Estimated by a model fitted to DFT

According to surrogate r2SCAN+rVV10, tetragonal InBi(001) with a hexagonal Ti2GaC(0001) overlayer has a work of interfacial separation of 2.6 J m⁻².
According to surrogate r2SCAN+rVV10, cubic BN(100) with an orthorhombic Cs2S(100) overlayer has a work of interfacial separation of 1.1 J m⁻².